# Properties predicted by machine learning for real and hypothetical materials

Task: estimate the ML-r2SCAN with hybrid band edges result for amorphous Y0.7La0.3O1.09N0.27 on GaN (remark: a learned potential made the glass; this method failed a lab check).
Answer: electron barrier 0.99 eV

Task: estimate the ML-DFT-r2SCAN result for the ordered W0.875Mo0.125Se2 (211) surface (space group P1, no. 1) (from the bulk band edges).
Answer: ionization energy 5.10 eV

Q: What does ML-r2SCAN+rVV10 with HSE06 band edges give for TaC(100)/Gd3Ga5O12(110) (remark: this method failed a lab check; 4f levels left out)?
A: The electron barrier is 1.23 eV.

Q: What does ML-r2SCAN+rVV10 with HSE06 band edges give for a substitutional W impurity at the Ta site (W_Ta) in Ta2O5 (tantalum pentoxide) (space group Pnma, no. 62) (remark: further charges may be stable)?
A: The transition level above valence band (+1/0) is 3.47 eV.

Task: estimate the ML model of a dielectric-dependent hybrid+SOC result for KTaO3/K0.5Ag0.5SbO3, coherently strained to (001)-oriented K0.5Ag0.5SbO3 (remark: this method failed a lab check).
Answer: electron barrier from the first layer into the second -2.12 eV

Q: What does ML-r2SCAN+rVV10 with HSE06 band edges give for CaO(100) grown on hexagonal MoS2(0001)?
A: The valence offset (film less substrate) is 0.04 eV.

Task: estimate the ML-DFT-r2SCAN result for the Ta4SiP (201) surface (space group P4/mcc, no. 124).
Answer: work function 4.21 eV

Q: What does ML-DFT-r2SCAN give for YNb2Al6Pt3 (space group P-3m1)?
A: The shear modulus is 83 GPa.

Task: estimate the ML-DFT-r2SCAN result for a (010)-oriented surface of KGaF4 (potassium tetrafluorogallate) (space group Cmcm, no. 63) (from the bulk band edges).
Answer: ionization energy 7.44 eV

Q: What does ML-r2SCAN with HSE06 band edges give for HfMo2 on an AlGaN2(000-1) substrate (remark: this method failed a lab check)?
A: The electron barrier is 1.20 eV.

Task: estimate the ML-r2SCAN with HSE06's shift result for (Nb0.66Ta0.34)2O5 glass (remark: a learned potential made the glass; this method failed a lab check).
Answer: predicted Tauc gap 4.22 eV

Task: estimate the ML-r2SCAN+rVV10 result for Al-Ta-Nb-O glass (cation ratio Al:Ta:Nb = 67:28:5) (remark: a learned potential made the glass).
Answer: density 5.08 g/cm³

Task: estimate the ML-DFT-HSE06 result for the (111) surface of As4WS10 (space group C2221) (from the bulk band edges).
Answer: ionization energy 5.89 eV

Q: What does ML-DD-r2SCANH with spin-orbit coupling give for ZnGa2Sn2As2P4 (space group P-3m1, no. 164)?
A: The predicted band gap is 0.46 eV.

Task: estimate the ML-DFT-r2SCAN result for Li4MgCa15N20 (space group I4/m, no. 87).
Answer: bulk modulus 87 GPa

Task: estimate the ML-r2SCAN+rVV10 result for Na2CeZnSe4 (space group P2/m, no. 10).
Answer: mean electron effective mass 27.5 m_e